Properties predicted by machine learning for possibly hypothetical materials.

With ML-r2SCAN meta-GGA, we obtain for monoclinic Co4Li5 [P21/m, #11] a bulk modulus of 53 GPa.

With ML-r²SCAN+U, we obtain for triclinic Tc8HfCr7O24 [P-1, #2] a bulk modulus of 227 GPa.

Calculations on orthorhombic C16H16N2O4S [Fmm2, #42] with ML-r2SCAN meta-GGA yield a bulk modulus of 12.2 GPa.

With ML-r²SCAN+rVV10, we obtain for cubic Zn3Y2Si3As8 [I-43m, #217] a bulk modulus of 72 GPa.